## Zr6C3O2N in No. 12
ML-r²SCAN results
shear modulus: 143 GPa

## SiO2–Y2O3–Ta2O5 glass (84.4 mol% SiO2, 12.1 mol% Y2O3, 3.5 mol% Ta2O5)
ML-r²SCAN results
remark: a learned potential made the glass
formation energy: -3.08 eV/atom

## BiI3 in P-31m, Zr on Bi's site
ML-r2SCAN+rVV10 with HSE06 band edges results
remark: further charges may be stable
transition level above valence band (+1/0): 2.00 eV

## hilgardite-type Pb2B5O9Br
ML-r²SCAN results
remark: without LO-TO splitting
top optical phonon: 1416 cm-1